Estimated by a model fitted to DFT

estimated r2SCAN+rVV10 run on Pm-3m TaIr3(100) on Pm-3m MgPd(100) finished: work of interfacial separation = 4.36 J/m^2
estimated r2SCAN+rVV10 run on NiSb(101̄1) on a Na₂PtO₂(001) substrate (remark: this method failed a lab check: work of separation) finished: work of interfacial separation = 0.96 J/m^2
estimated r2SCAN+rVV10 run on InTe(110) on a Ca₃SnO(110) substrate (remark: this method failed a lab check: work of separation) finished: work of interfacial separation = 1.22 J/m^2
estimated r2SCAN+rVV10 run on Ti₃AlN(110) on an Ag₂F(101̄0) substrate finished: work of interfacial separation = 3.97 J/m^2